Machine-learning estimates, not calculations

According to estimated r2SCAN+rVV10, Cmcm Pd3Te2(010) on P-4m2 Ga2AsP(100) [zincblende (110)] (remark: this method failed a lab check: work of separation) has a work of separation of 1.03 J/m2.
At the estimated r2SCAN+rVV10 level, an iron platinum (001)/strontium metaantimonate (11-20) junction (remark: this method failed a lab check: work of separation) shows a work of separation of 2.97 J/m2.
According to estimated r2SCAN+rVV10, a gallium antimonide (111)A/SrAgP(0001) junction has a work of separation of 1.43 J/m2.
According to estimated r2SCAN+rVV10, a Hf3Ge2(111)/praseodymium oxysulfide (01-11) junction (remark: this method failed a lab check: work of separation) has a work of separation of 1.55 J/m2.
According to estimated r2SCAN+rVV10, Pm-3m BaNbO3(100) on R-3m CuRhO2(10-14) (remark: this method failed a lab check: work of separation) has a work of separation of 2.74 J/m2.
According to estimated r2SCAN+rVV10, rhodium(111)/N-terminated Ti3AlN(111) (remark: this method has passed no lab check, and failed one on pairs that react) has a work of separation of 4.45 J/m2.
According to estimated r2SCAN+rVV10, a TiGa3(101)/Ba3SnO(100) junction has a work of separation of 1.56 J/m2.
According to estimated r2SCAN+rVV10, a cubic lanthanum aluminate (110)/cadmium diphosphide (110) junction has a work of separation of 0.72 J/m2.
At the estimated r2SCAN+rVV10 level, a ZnPdF6(01-12)/strontium orthovanadate (0001) junction shows a work of separation of 0.68 J/m2.
According to estimated r2SCAN+rVV10, a CaZn2P2(0001)/Ag2BaSnS4(100) junction has a work of separation of 0.52 J/m2.
At the estimated r2SCAN+rVV10 level, a zinc-blende boron nitride (111)B/RbSmSe2(0001) junction shows a work of separation of 0.58 J/m2.
According to estimated r2SCAN+rVV10, a HoHg(100)/silicon(110) junction (remark: this method failed a lab check: work of separation) has a work of separation of 3.21 J/m2.
At the estimated r2SCAN+rVV10 level, a nickel nitride (0001)/ceria(111) junction (remark: this method failed a lab check: work of separation) shows a work of separation of 1.91 J/m2.
At the estimated r2SCAN+rVV10 level, a mercury polonide (100)/cesium fluoride (100) junction (remark: this method failed a lab check: work of separation) shows a work of separation of 0.34 J/m2.
At the estimated r2SCAN+rVV10 level, a ruthenium(0001)/KHoS2(10-14) junction (remark: this method failed a lab check: work of separation) shows a work of separation of 1.69 J/m2.
According to estimated r2SCAN+rVV10, P63/mmc Ti2InN(10-10) on Im-3m Na(110) has a work of separation of 0.8 J/m2.
At the estimated r2SCAN+rVV10 level, an aluminum(100)/magnesium antimonate (001) junction (remark: this method failed a lab check: work of separation) shows a work of separation of 4.61 J/m2.
According to estimated r2SCAN+rVV10, a tantalum dioxide (100)/zirconium silicon selenide (001) junction has a work of separation of 0.3 J/m2.
According to estimated r2SCAN+rVV10, Pm-3m AuZn(110) on R-3 Ba2BiSbO6(11-20) (remark: this method failed a lab check: work of separation) has a work of separation of 1.14 J/m2.
According to estimated r2SCAN+rVV10, a gold(III) oxide (110)/sodium chloride (110) junction has a work of separation of 1.28 J/m2.
According to estimated r2SCAN+rVV10, a NaTmS2(0001)/barium oxide (100) junction has a work of separation of 0.66 J/m2.
According to estimated r2SCAN+rVV10, a trinickel silicide (110)/barium orthostannate (001) junction (remark: this method failed a lab check: work of separation) has a work of separation of 1.56 J/m2.
At the estimated r2SCAN+rVV10 level, a CoSn(20-21)/V2GaC(0001) junction shows a work of separation of 4.08 J/m2.
At the estimated r2SCAN+rVV10 level, a ScPt3(100)/NbPd3(001) junction shows a work of separation of 5.99 J/m2.